- NaNdFeCrO6 (P2_1): ML-r2SCAN+U me* 3.0 mₑ
- Ti9HfO20 (C2/m): ML-r2SCAN meta-GGA me* 1.92 mₑ
- BaSrAgSb (F-43m): ML-r2SCAN+rVV10 me* 0.165 mₑ
- KRbZrSe2S (Cmcm): ML-r2SCAN meta-GGA me* 0.71 mₑ
- RbSn6HO4Cl2·2H2O (P2_1/c): ML-r2SCAN+rVV10 me* 1.11 mₑ
- AlO(OH) (P6_3mc): ML-r2SCAN+rVV10 me* 0.44 mₑ
- Fe3O2F5 (P2_1/c): ML-r2SCAN+U me* 22.1 mₑ
- LiAlCr2V2O8 (C222_1): ML-r2SCAN+U me* 10.2 mₑ
- Cs3SmP2O8 (P2_12_12_1): ML-r2SCAN+rVV10 me* 0.54 mₑ
- Y3AsP2N6O3 (P-1): ML-r2SCAN meta-GGA me* 1.90 mₑ
- MnHfBr6 (P-31c): ML-r2SCAN+U+rVV10 me* 4.7 mₑ
- RbAlVF6 (Imma): ML-r2SCAN+U me* 0.57 mₑ